Q: What does ML-r2SCAN give for Al₉Ga₆FeSnPd (#123)?
A: The bulk modulus is 85 GPa.

Q: What does ML-r2SCAN+U give for NiTiF₆ (#163)?
A: The bulk modulus is 42 GPa.

Q: What does ML-r2SCAN give for LaPt5Zn4 (P4/mmm)?
A: The bulk modulus is 163 GPa.

Q: What does ML-r2SCAN+rVV10 give for C4H14CuBr2O6V2 (P-1)?
A: The bulk modulus is 16 GPa.

Q: What does ML-r2SCAN give for Ba2CaGa9Cu6 (P6/mmm)?
A: The bulk modulus is 70 GPa.

Q: What does ML-r2SCAN+rVV10 give for Si₂TeSe₃ (#8)?
A: The bulk modulus is 10 GPa.

Task: estimate the ML-r2SCAN result for Ti₃₉GaNi₇Pd₆ (#62).
Answer: bulk modulus 137 GPa

Task: estimate the ML-r2SCAN+U result for MgGdBO₄ (#4).
Answer: bulk modulus 150 GPa

Q: What does ML-r2SCAN give for MgO2Al5 (Immm)?
A: The bulk modulus is 90 GPa.

Q: What does ML-r2SCAN give for TbCo₂Si₂ (#139)?
A: The bulk modulus is 154 GPa.

Task: estimate the ML-r2SCAN+U result for Bi₂CrNiO₆ (#146).
Answer: bulk modulus 124 GPa

Task: estimate the ML-r2SCAN+rVV10 result for Ga₂BiTe (#166).
Answer: bulk modulus 52 GPa

Q: What does ML-r2SCAN give for MgTa₆C (#2)?
A: The bulk modulus is 181 GPa.

Q: What does ML-r2SCAN give for KP3O8 (P21/m)?
A: The bulk modulus is 24 GPa.

Q: What does ML-r2SCAN give for W₂Ag₅SiN₂ (#127)?
A: The bulk modulus is 166 GPa.

Task: estimate the ML-r2SCAN result for Ba3CaMg2Te2O12 (R3m).
Answer: bulk modulus 127 GPa